Estimates for ideal, clean interfaces

P6/mmm YSi2(10-10) on P-6m2 ZrTe(10-10) / estimated r²SCAN+rVV10 / ideal work of separation (W_sep): 0.83 J/m2
TaRu(101) [P4/mmm]/Co2MnSn(100) [Fm-3m] / estimated r²SCAN+rVV10 / ideal work of separation (W_sep): 4.8 J/m2
Fe3O4(100) [Fd-3m]/PtGe2(110) [Pnnm] / estimated r²SCAN+rVV10 / ideal work of separation (W_sep): 1.13 J/m2
W(110) on YSi(010) (CrB structure) / estimated r²SCAN+rVV10 (remark: this method has passed no lab check, and failed one on pairs that react) / separation work: 2.66 J/m2
Fe(110) [Im-3m]/AcH2(111) [Fm-3m] / estimated r²SCAN+rVV10 / ideal work of separation (W_sep): 2.11 J/m2
C2/m NbSb2(001) on Pnna SnWO4(010) / estimated r²SCAN+rVV10 (remark: this method failed a lab check: work of separation) / ideal work of separation (W_sep): 1.22 J/m2
NiSb2(110) [Pnnm]/LaScO3(100) [Pnma] / estimated r²SCAN+rVV10 (remark: this method failed a lab check: work of separation) / ideal work of separation (W_sep): 0.94 J/m2
SiSe2(110) [Ibam]/SrHfO3(010) [Pnma] / estimated r²SCAN+rVV10 / ideal work of separation (W_sep): 0.38 J/m2
TaN(11-20) [P-62m]/LaOBr(001) [P4/nmm] / estimated r²SCAN+rVV10 (remark: this method failed a lab check: work of separation) / ideal work of separation (W_sep): 0.28 J/m2
Zr(0001) [P6_3/mmc]/Bi2SiO5(100) [Cmc2_1] / estimated r²SCAN+rVV10 (remark: this method failed a lab check: work of separation) / ideal work of separation (W_sep): 4.57 J/m2
Ti-terminated Ti2SnC(0001) with a Sc(0001) overlayer / estimated r²SCAN+rVV10 (remark: this method has passed no lab check, and failed one on pairs that react) / separation work: 3.38 J/m2
Mo2B(211) [I4/mcm]/Pt(111) [Fm-3m] / estimated r²SCAN+rVV10 / ideal work of separation (W_sep): 5.03 J/m2
ThN(100) [Fm-3m]/ThSe(100) [Fm-3m] / estimated r²SCAN+rVV10 / ideal work of separation (W_sep): 1.25 J/m2
Bi2GeTe4(0001) [R-3m]/ZnS(111)B [F-43m] / estimated r²SCAN+rVV10 / ideal work of separation (W_sep): 0.35 J/m2
CuAl(11-2) [C2/m]/AuZn(110) [Pm-3m] / estimated r²SCAN+rVV10 / ideal work of separation (W_sep): 2.43 J/m2
P63/mmc Ru(10-11) on P6/mmm CoSn(20-21) / estimated r²SCAN+rVV10 / ideal work of separation (W_sep): 4.13 J/m2
Pm-3n Mo3Ge(100) on Fm-3m ThN(110) / estimated r²SCAN+rVV10 / ideal work of separation (W_sep): 3.19 J/m2
KF(100) [Fm-3m]/Rb2TeCl6(111) [Fm-3m] / estimated r²SCAN+rVV10 / ideal work of separation (W_sep): 0.24 J/m2
SrHg(110) [Pm-3m]/Sr2ZnN2(001) [I4/mmm] / estimated r²SCAN+rVV10 (remark: this method failed a lab check: work of separation) / ideal work of separation (W_sep): 0.85 J/m2
Fm-3m ScAs(100) on Pmmn CuTe(001) / estimated r²SCAN+rVV10 / ideal work of separation (W_sep): 0.45 J/m2
Al(111) [Fm-3m]/Nb2GaC(0001) [P6_3/mmc] / estimated r²SCAN+rVV10 / ideal work of separation (W_sep): 3.9 J/m2
LaCrO3(001) [Pnma]/CaF2(110) [Fm-3m] / estimated r²SCAN+rVV10 / ideal work of separation (W_sep): 1.13 J/m2
P63mc Ru7B3(10-10) on C2/m Ni3Sn4(20-1) / estimated r²SCAN+rVV10 / ideal work of separation (W_sep): 3.34 J/m2
Al2O3(100) [C2/m]/KCl(100) [Fm-3m] / estimated r²SCAN+rVV10 / ideal work of separation (W_sep): 0.29 J/m2
Na2PtO2(001) [Immm]/ZrO2(100) [P4_2/nmc] / estimated r²SCAN+rVV10 / ideal work of separation (W_sep): 1.02 J/m2
BaPd(010) [Cmcm]/NbB2(0001) [P6/mmm] / estimated r²SCAN+rVV10 / ideal work of separation (W_sep): 1.78 J/m2
IrSi(011) [Pnma]/CrB4(001) [Pnnm] / estimated r²SCAN+rVV10 / ideal work of separation (W_sep): 3.3 J/m2
Na2S(111) [Fm-3m]/FeGa3(111) [P4_2/mnm] / estimated r²SCAN+rVV10 / ideal work of separation (W_sep): 0.68 J/m2
V(100) [Im-3m]/LiRhO2(10-14) [R-3m] / estimated r²SCAN+rVV10 (remark: this method failed a lab check: work of separation) / ideal work of separation (W_sep): 5.09 J/m2
ZrO2(001) [P4_2/nmc]/SrF2(111) [Fm-3m] / estimated r²SCAN+rVV10 / ideal work of separation (W_sep): 1.22 J/m2
Fe(110) [Im-3m]/PdCu3(110) [Pm-3m] / estimated r²SCAN+rVV10 / ideal work of separation (W_sep): 3.4 J/m2
Be(0001) [P6_3/mmc]/KErTe2(10-14) [R-3m] / estimated r²SCAN+rVV10 (remark: this method failed a lab check: work of separation) / ideal work of separation (W_sep): 0.73 J/m2